Q: What does ML-r2SCAN+rVV10 with HSE06 band edges give for orthorhombic CaSc₂O₄(001)/cubic Y₂O₃(110)?
A: The conduction band step from Y₂O₃ to CaSc₂O₄ is -0.2 eV.

Task: estimate the ML-r2SCAN+rVV10 with HSE06 band edges result for Pbcn MgNb2O6(010) on F-43m GaN(100).
Answer: conduction band step from GaN to MgNb₂O₆ 0.4 eV

Q: What does ML-r2SCAN+rVV10 with HSE06 band edges give for Pnma YF3(101) on P4mm BaTiO3(210)?
A: The conduction band step from BaTiO₃ to YF₃ is 3.5 eV.

Task: estimate the ML-r2SCAN+rVV10 with HSE06 band edges result for cubic Cu₃TaSe₄(110)/cubic Pr₂O₃(100) (remark: 4f levels left out).
Answer: conduction band step from Pr₂O₃ to Cu₃TaSe₄ -1.0 eV

Task: estimate the ML-r2SCAN+rVV10 with HSE06 band edges result for emplectite BiCuS₂(001)/tetragonal AlInP₂(001) [zincblende (100)], lattice match 3.
Answer: conduction band step from AlInP₂ to BiCuS₂ -1.5 eV

Q: What does ML-r2SCAN+rVV10 with HSE06 band edges give for tetragonal AgYTe₂(001)/trigonal BaSb₂O₆(10-11)?
A: The conduction band step from BaSb₂O₆ to AgYTe₂ is 0.3 eV.

Task: estimate the ML-r2SCAN+rVV10 with HSE06 band edges result for rhombohedral RbSmS₂(0001)/zinc-blende ZnTe(110) (remark: 4f levels left out).
Answer: conduction band step from ZnTe to RbSmS₂ 2.6 eV

Q: What does ML-r2SCAN+rVV10 with HSE06 band edges give for chalcopyrite AgAlTe₂(101)/orthorhombic Ag₂BaSnSe₄(001)?
A: The conduction band step from Ag₂BaSnSe₄ to AgAlTe₂ is 0.6 eV.

Q: What does ML-r2SCAN+rVV10 with HSE06 band edges give for Pnma GdAlO3(100) on Ia-3 Y2O3(110) (remark: 4f levels left out)?
A: The conduction band step from Y₂O₃ to GdAlO₃ is 0.7 eV.

Task: estimate the ML-r2SCAN+rVV10 with HSE06 band edges result for tetragonal TmOI(001)/cubic CaF₂(111) (remark: 4f levels left out).
Answer: conduction band step from CaF₂ to TmOI -2.5 eV

Q: What does ML-r2SCAN+rVV10 with HSE06 band edges give for cubic BaTe(100)/cubic LiCl(100), lattice match 2?
A: The conduction band step from LiCl to BaTe is -2.5 eV.

Q: What does ML-r2SCAN+rVV10 with HSE06 band edges give for trigonal HfS₂(0001)/orthorhombic Al₂TiO₅(011)?
A: The conduction band step from Al₂TiO₅ to HfS₂ is -1.9 eV.

Task: estimate the ML-r2SCAN+rVV10 with HSE06 band edges result for tetragonal Cu₂ZnSnSe₄(100)/trigonal BaSb₂O₆(10-12).
Answer: conduction band step from BaSb₂O₆ to Cu₂ZnSnSe₄ -0.7 eV

Q: What does ML-r2SCAN+rVV10 with HSE06 band edges give for P63mc AlN(11-20) on Ibam SiS2(100)?
A: The conduction band step from SiS₂ to AlN is 2.6 eV.

Q: What does ML-r2SCAN+rVV10 with HSE06 band edges give for rhombohedral IrF₃(10-11)/orthorhombic NaAlF₄(010)?
A: The conduction band step from NaAlF₄ to IrF₃ is -2.6 eV.

Task: estimate the ML-r2SCAN+rVV10 with HSE06 band edges result for cubic CdSe(110)/tetragonal AlGaAs₂(100) [zincblende (110)].
Answer: conduction band step from AlGaAs₂ to CdSe -1.2 eV

Q: What does ML-r2SCAN+rVV10 with HSE06 band edges give for monoclinic Ca₃V₂O₈(201)/tetragonal Cu₂CdSnS₄(103)?
A: The conduction band step from Cu₂CdSnS₄ to Ca₃V₂O₈ is 1.0 eV.

Q: What does ML-r2SCAN+rVV10 with HSE06 band edges give for Fm-3m HgF2(100) on Fm-3m CaO(100)?
A: The conduction band step from CaO to HgF₂ is -4.0 eV.

Q: What does ML-r2SCAN+rVV10 with HSE06 band edges give for cubic MgSe(100)/tetragonal CuInS₂(110)?
A: The conduction band step from CuInS₂ to MgSe is 0.7 eV.

Task: estimate the ML-r2SCAN+rVV10 with HSE06 band edges result for P-3m1 CaMg2Sb2(0001) on Pnnm CaCl2(010).
Answer: conduction band step from CaCl₂ to CaMg₂Sb₂ -1.5 eV

Q: What does ML-r2SCAN+rVV10 with HSE06 band edges give for tetragonal Bi₂OS₂(001)/orthorhombic FeSe₂(101)?
A: The conduction band step from FeSe₂ to Bi₂OS₂ is -1.3 eV.

Task: estimate the ML-r2SCAN+rVV10 with HSE06 band edges result for trigonal BaMg₂As₂(0001)/α-SnWO₄(010).
Answer: conduction band step from SnWO₄ to BaMg₂As₂ 0.9 eV

Q: What does ML-r2SCAN+rVV10 with HSE06 band edges give for L-Mg₂NF(001)/cubic MgSe(100)?
A: The conduction band step from MgSe to Mg₂NF is 0.6 eV.

Task: estimate the ML-r2SCAN+rVV10 with HSE06 band edges result for Fm-3m CaSe(100) on I-42d AgAlTe2(110).
Answer: conduction band step from AgAlTe₂ to CaSe 0.1 eV